O5PW (P212121) / ML-r2SCAN+U and HSE06 / εs: 11
HgO3Sb (P41212) / ML-r2SCAN+U and HSE06 / εs: 17
Li4AlGa3Fe2Sb2O16 (P1) / ML-r2SCAN+U, with HSE06's ε∞ / εs: 12
B2N4Sr3 (Pm-3m) / ML-HSE06 hybrid DFT / εs: 15
GeO6Sn2 (Cc) / ML-r2SCANh / εs: 10
Cs5KTi2O7 (P-1) / ML-r2SCAN meta-GGA / εs: 10
AgTbO2 (Pnma) / ML-r2SCAN meta-GGA / εs: 14
BaO4Sm2 (Pnma) / ML-r2SCAN meta-GGA / εs: 21
LaMgAgP2 (P3m1) / ML-r2SCAN meta-GGA / εs: 21
Au2BaO4 (I41/a) / ML-r2SCAN meta-GGA / εs: 10
Sr4Dy2SbPO12 (Pm) / ML-r2SCANh / εs: 17
N12OP6Sr4 (I-43m) / ML-r2SCAN meta-GGA / εs: 11